Crystal & Space group & System & Functional & Remark & Result \\
\hline
Fe$_{3}$Sn$_{2}$ & R$\bar{3}$m & iron–tin anti-site defect pair, charge: 0 & ML-r2SCAN meta-GGA & - & formation energy of a pair of neighbouring anti-site defects 2.04 eV \\
P$_{2}$NO$_{6}$F$_{3}$ & Aea2 & - & ML-r²SCAN+rVV10 & without LO-TO splitting & highest Γ-point phonon frequency 1543 1/cm \\
Ca4Ag2Rh2N3O & Cmme & - & ML-r2SCAN meta-GGA & - & incompressibility 100 GPa \\
LiCoO2 & C2/c & at 300 K & ML-r²SCAN+U & - & lattice thermal conductivity without isotope scattering 19.3 W/m·K \\
Lu5TiMoO12 & Cm & migration of the Lu vacancy, ion charge: 3, path: the easiest & ML-r²SCAN+U on a learned potential's paths & - & migration energy 2.50 eV \\
BaSrLaMnSiHF$_{4}$ & R3m & - & ML-HSE06 hybrid DFT & - & estimated band-gap energy 1.27 eV \\
YGa$_{2}$(11$\bar{2}$0) (P6/mmm) on top of Ti$_{3}$AlC$_{2}$(0001) (P6$_{3}$/mmc) & - & - & ML-r²SCAN+rVV10 & this method failed a lab check & work of separation W$_{sep}$ 3.50 J m-2 \\
β-Al0.5In0.25Ga1.25O3/β-Al0.75Ga1.25O3 on β-Al0.5In0.5GaO3(010) & - & - & an ML model of a dielectric-dependent hybrid with spin–orbit coupling & this method failed a lab check & conduction band offset of the second layer with respect to the first layer 0.45 eV \\
In$_{3}$AsS$_{3}$ & R3m & (0001) facet, from the bulk band edges & ML-HSE06 hybrid DFT & - & ionization potential (IP) 6.57 eV \\
Pb(100)/monolayer GeS junction & - & - & ML-r²SCAN+rVV10 & - & ideal work of separation (unrelaxed) 0.42 J m-2 \\
Ca3Si2IrF18 & Pnma & - & ML-r²SCAN+rVV10 & - & hole effective mass m$_{h}$* 24.3 m_e \\
Al0.875Ga0.125P/ZnSe0.75Te0.25 on GaAs(001) & - & - & ML-HSE06 with spin–orbit coupling & this method failed a lab check & valence band offset of the first layer with respect to the second layer -0.33 eV \\
Na$_{4}$V$_{2}$O$_{7}$ & C2/m & (1 1 $\bar{2}$) facet & ML-r²SCAN+rVV10 & - & ionization potential (IP) 6.18 eV \\
AgInSnSe$_{3}$ & Cmcm & - & ML-r²SCAN+rVV10 & - & incompressibility 44.9 GPa \\
Mo$_{2}$C(101) (Pbcn) on top of BAs(110) (F$\bar{4}$3m) & - & - & ML-r²SCAN+rVV10 & this method failed a lab check & work of separation W$_{sep}$ 2.88 J m-2 \\
LiKTiH$_{6}$ & P321 & - & ML-r2SCAN meta-GGA & - & electronic part of the relative permittivity at the r²SCAN level 3.66 \\
amorphous Ge44Se46S10 & - & - & ML-r²SCAN with HSE06's shift & a learned potential made the glass; this method failed a lab check & estimated Tauc-plot optical bandgap 1.17 eV \\
Ir in Al at 850 K & - & - & ML-r2SCAN meta-GGA & - & grain boundary segregation free energy -0.62 eV \\
AlLa3MnS7 & P63 & - & ML-HSE06 hybrid DFT & - & high-frequency dielectric constant 6.07 \\
ScIn3 on GaAs(001) & - & - & ML-r²SCAN with HSE06 band edges & this method failed a lab check & electron Schottky barrier 0.26 eV \\
Ni$_{3}$Ge$_{2}$ & P4/mmm & - & ML-DFT (PBEsol) & - & E$_{f}$ -0.29 eV atom⁻¹ \\
Sr$_{9}$La$_{2}$Sc$_{2}$In$_{12}$Ge$_{8}$ & P2 & - & ML-r2SCAN meta-GGA & - & incompressibility 45.2 GPa \\
crystalline TaN on amorphous HfSiO4 with 4.5 O/nm² between them & - & - & ML-r2SCAN meta-GGA & a learned potential made the glass & work of separation W$_{sep}$ without relaxation 2.05 J m-2 \\
amorphous La48Hf43Zr9 oxynitride with 50% N & - & - & ML-r²SCAN+rVV10 & a learned potential made the glass & Young's modulus of elasticity 101 GPa \\
interface of Cd$_{0.9375}$Zn$_{0.0625}$Te with Mg$_{0.875}$Cd$_{0.125}$Te on Cd$_{0.75}$Mg$_{0.25}$Se(110) & - & - & ML-HSE06 with spin–orbit coupling & this method failed a lab check & conduction band offset of the second layer with respect to the first layer 0.66 eV \\
Mo$_{2}$Si$_{3}$O$_{12}$ & R$\bar{3}$c & (10$\bar{1}$4) facet & ML-r2SCAN meta-GGA & - & specific surface energy 0.87 J m-2 \\
Pd & - & Zn in dilute solid solution & ML-r2SCAN meta-GGA & - & enthalpy of solution from the pure element -1.49 eV \\
TlRh$_{3}$O$_{6}$ & P$\bar{1}$ & (1 1 $\bar{1}$) facet & ML-r2SCAN meta-GGA & - & specific surface energy 0.95 J m-2 \\
CaBePF & P4/nmm & - & ML-HSE06 hybrid DFT & - & high-frequency dielectric constant 5.63 \\
TlScMo$_{2}$O$_{8}$ & P4$_{2}$/m & - & ML-HSE06 hybrid DFT & - & estimated band-gap energy 4.44 eV \\
Nb3Te4Se2 & C2/m & - & ML-r²SCAN+rVV10, quasi-harmonic to first order & - & mean linear thermal expansion coefficient at 300 K from r2SCAN 16.5 ppm/°C \\
amorphous In$_{2}$O$_{3}$/GeO$_{2}$-doped ZnO (9.3 mol% In$_{2}$O$_{3}$ and 8.7 mol% GeO$_{2}$) & - & - & ML-r²SCAN+rVV10 & a learned potential made the glass & Young's modulus of elasticity 93 GPa \\